Values estimated by a neural network (not simulated directly):

When tetragonal Rb2KZrSeClF4 (P4mm) is calculated with ML-r²SCAN+U, the predicted band gap with spin-orbit coupling is 4.0 eV.